Read every value below as a machine-learned estimate of what the stated method would give, not as a calculation or measurement. Some random noise has been added.

For Zr substituting for Si in the first coordination shell of interstitial Mo in silicon (remark: all defects neutral), we find the ML-predicted HSE06 defect-defect binding energy to be about 1.53 eV.
Checked the ML-predicted HSE06 pairing energy (isolated neutral defects minus neutral pair, positive if bound) for a complex of one H atom in place of a host Ge atom and a single Sc interstitial at nearest-neighbour separation in SiGe and got about 3.09 eV.
With the ML-predicted HSE06 functional, the capture energy (drop in energy on adding one neutral interstitial to the neutral cluster) for an interstitial Ni atom attached to a vacancy decorated with three In on adjacent substitutional sites in silicon works out to 1.39 eV.
The sequential binding energy (energy with which the preformed neutral cluster holds one further neutral interstitial) for one Au atom in an interstitial position trapped by the dopant-decorated vacancy S3V in Ge, according to ML-predicted HSE06, is about 2.8 eV.
With the ML-predicted HSE06 functional, the neutral complex binding energy for Zr at an interstitial site with substitutional H on the Ge site as its nearest neighbour in Ge (Fd-3m) works out to 2.67 eV.
For the defect in Si (Fd-3m) made by adding a single Cu interstitial to a monovacancy with two Bi substituted in its first shell, the ML-predicted HSE06 incremental binding energy (separate cluster and interstitial minus the combined complex, all neutral) is 2.64 eV.
